# Properties predicted by machine learning for known or invented materials

Calculations on amorphous phosphorus boron silicon oxide (B/(P+B+Si) = 0.43, Si/(P+B+Si) = 0.13) with ML-r2SCAN+rVV10 (remark: a learned potential made the glass) yield a modulus of elasticity of 48 GPa.
Calculations on amorphous zirconium lutetium oxide (Zr$_{0.78}$Lu$_{0.22}$O$_{1.89}$) with ML-r2SCAN+rVV10 (remark: a learned potential made the glass) yield a modulus of elasticity of 135 GPa.
With ML-r2SCAN+rVV10, we obtain for amorphous zinc aluminum oxide (Zn$_{0.83}$Al$_{0.17}$O$_{1.085}$) (remark: a learned potential made the glass) a modulus of elasticity of 92 GPa.
With ML-r2SCAN+rVV10, we obtain for amorphous SiAlGeZrON (18.5 at.% Si, 14.8 at.% Al, 5.1 at.% Ge, 3.8 at.% Zr, 19.7 at.% O and 38.2 at.% N) (remark: a learned potential made the glass) a modulus of elasticity of 184 GPa.